Approximate values from a learned model for real and hypothetical materials:

[ML-r2SCAN] Sr₂PaP₃ (111̄) (C2/c, monoclinic): surface formation energy = 0.73 J/m^2
[ML-r2SCAN+rVV10] alpha-lithium amidoborane (001): surface formation energy = 0.21 J/m^2
[ML-r2SCAN] PuGe3 (P63/mmc), (10-12) surface: surface formation energy = 0.81 J/m^2
[ML-r2SCAN] Mn₆Rh₂C (011̄3) (P3̄m1, trigonal): surface formation energy = 1.86 J/m^2
[ML-r2SCAN] EuAl₂AmO₆ (010) (Cm, monoclinic): surface formation energy = 1.53 J/m^2
[ML-r2SCAN+rVV10] Sr₅GeP₂ (010) (Pnma, orthorhombic): surface formation energy = 0.80 J/m^2
[ML-r2SCAN+rVV10] Lu₂SnSb₃ (120) (Pmn2₁, orthorhombic): surface formation energy = 0.87 J/m^2
[ML-r2SCAN+rVV10] LaNiGe (210) (P2₁3, cubic): surface formation energy = 1.37 J/m^2